# Neural-network predictions for materials that may not exist

[ML-DFT-r2SCAN] InZn3Mg4 (space group P4/mmm, #123): estimated Eg = 0.00 eV